ML-r²SCAN+rVV10 gives Cs5SiAs3 (space group Pnma) a valence-band hole effective mass of 2.9 mₑ. ML-r²SCAN predicts that amorphous Sb94Y6 oxide (remark: a learned potential made the glass) has a per-atom formation energy of -1.9 eV/atom. ML-r²SCAN predicts that a (001) slab of orthorhombic MoNb4Si3 (space group #63) has a surface energy per unit area of 2.4 J/m². ML-r²SCAN predicts that tetragonal BaY2BeS5 (space group #140) has a formation energy per atom of -2.1 eV/atom. ML-r²SCAN gives the (201) surface of Ca3AlN3 (space group Cmce) an ionization potential of 2.7 eV. ML-r²SCAN predicts that Ca2Ir2NiAl3 (space group Cm) has a formation energy per atom of -0.7 eV/atom. ML-r²SCAN predicts that trigonal KTlTiF6 (space group #149) (remark: without LO-TO splitting) has a highest Γ-point phonon frequency of 575 1/cm. ML-r²SCAN predicts that a (001) slab of monoclinic S5SbSe3 (space group #7) has a surface energy per unit area of 0.1 J/m². ML-HSE06 gives a (01-1) slab of triclinic LuCoB2O6 (space group #2) (from the bulk band edges) an ionization potential of 8.2 eV. ML-r²SCAN predicts that monoclinic Dy2Hf2O7 (space group #12) has a high-frequency dielectric constant ε∞ (r2SCAN) of 3.4. ML-r²SCAN+rVV10 predicts that a (01-18) slab of rhombohedral CeO2F2 (space group #166) (from the bulk band edges) has an ionization potential of 7.3 eV. an ML model of the study of adsorption in HSE06+D4 (starting from r²SCAN's structures) gives a (100) slab of cubic ScHf3Co4 (space group #221) an E_ads(H) from HSE06+D4 of -1.1 eV. ML-r²SCAN predicts that a (010) slab of monoclinic lithium tetrahydridogallate (space group #13) has an ionization potential of 6.9 eV. ML-r²SCAN gives the AlN (0001)/YPt3 interface an interface energy per unit area of 1.6 J/m². ML-r²SCAN+rVV10 gives YNi2 (110) on RbPrSe2 (10-11) (remark: this method failed a lab check) a work of separation of 1.2 J/m². ML-r²SCAN predicts that monoclinic TiAsIrGe (space group #11) has a formation energy per atom of -0.6 eV/atom. ML-r²SCAN+rVV10 with HSE06 band edges gives In (101) on top of antifluorite-structured Na2O (111) a ΦBn of 1.5 eV. ML-r²SCAN+rVV10 predicts that monoclinic C22H34Cu2I2O4S4 (space group #12) (remark: without LO-TO splitting) has a highest Γ-point phonon frequency of 3292 1/cm. ML-r²SCAN gives Sc in dilute solid solution in hexagonal ruthenium metal (space group #194) a heat of solution with respect to the pure elemental solute of -0.1 eV. ML-r²SCAN+rVV10 predicts that a (10-11) slab of trigonal Ga2SeO2 (space group #150) has an ionization potential of 6.5 eV. ML-r²SCAN+rVV10 gives the WSe2 monolayer/Cr (110) interface a rigid work of separation of 1.4 J/m². ML-r²SCAN gives rhombohedral FrGdPo2 (space group #166) (temperature: 300) a lattice contribution to the thermal conductivity at 300 K (directional average, single isotope per element, r2SCAN + BTE) of 1.4 W/(m·K). ML-HSE06 gives a (001) slab of monoclinic cesium tungstate (space group #12) (from the bulk band edges) an ionization potential of 7.3 eV. ML-r²SCAN gives Eu on diamond(001) an interface energy per unit area of 3.0 J/m². ML-r²SCAN gives trigonal ReAgB6OsRuAu4 (space group #164) an estimated energy gap of 0.0 eV. ML-r²SCAN gives a (10-10) slab of hexagonal Ta2Be2C3 (space group #194) a workfunction of 3.8 eV. an ML model of a dielectric-dependent hybrid + SOC gives the interface of β-Al0.25In0.5Ga1.25O3 with β-Ga1.75In0.25O3, pseudomorphic on β-AlGaO3(−201) (remark: this method failed a lab check) a conduction band lineup (β-In0.25Ga1.75O3 measured from β-Al0.25In0.5Ga1.25O3) of 0.0 eV. ML-r²SCAN gives tetragonal VNi14Cu (space group #123) a formation energy per atom of 0.0 eV/atom. ML-r²SCAN predicts that triclinic Ag2Mg3O4 (space group #2) has a formation energy per atom of -2.0 eV/atom. ML-r²SCAN+rVV10 with HSE06 band edges gives the MoS2 monolayer/Ru (11-20) interface (remark: this method failed a lab check) a ΦBn of 0.9 eV. ML-r²SCAN+rVV10 gives orthorhombic RbSr2I5 (space group #71) a valence-band hole effective mass of 1.9 mₑ. ML-PBEsol gives orthorhombic Al4Te3Pd8Ru (space group #65) a shear modulus of elasticity of 32 GPa.